Estimates, from a fitted model

For each compound: ML-estimated bandgap [eV]; ML-estimated optical dielectric constant; ML-estimated Debye temperature [K]
Cs4Ce2PbCl12, 3.44 2.72 160
YCo0.1Ni0.9Sb, 0.25 15.5 338
Sn0.54Ge0.46Se, 0.95 14.0 194
CsTlZrS3, 1.87 6.0 180
Ba2MnH2(SeO)2, 2.35 4.57 207
Cu2In0.02Ge0.98S3, 1.63 9.1 321
Ho1.84In0.16Ir2O7, 0.31 7.3 368
MgZr0.09Ti0.91O3, 3.92 4.37 686
Cd0.5Zn0.5O, 2.72 4.39 340
CaHf0.1Zr0.9N2, 1.83 8.3 633
NbTeBr, 0.54 9.7 191
Nb2Bi1.9La0.1PbO9, 3.11 6.4 335
LiBrO3, 5.66 3.01 322
BaLi2SiSe4, 3.21 4.93 232
ZnRh2Se4, 1.01 11.3 256
Lu5Bi0.25Y10.75O24, 5.19 3.59 437
CrCd4P2O12, 3.11 3.56 357
Ba2YbNbCe0.018O1.51S4.53, 1.81 6.0 255
AlBS3, 3.61 5.2 397
Br2.6CsI0.4Pb, 2.29 4.25 117
CsNbPSe6, 1.61 5.9 146
Fe2TeO2, 1.09 8.0 294
Rb2In3CuSe6, 1.59 5.3 174
Cs2SnI4.2Cl1.8, 1.63 4.03 104
EuHgGeS4, 2.35 5.8 211
Zn1.2Mg1.8N2, 2.17 5.4 548
Ag2Bi2SiTe6, 0.41 19.1 148
RbCa4La5Se12, 2.40 6.2 225
TlSb0.92Bi0.08S3, 1.59 8.2 167
Sr0.24Eu2.76S4, 1.70 7.5 259
DyFeCuSe3, 0.92 9.1 215
ZnAgSe4, 1.43 9.7 210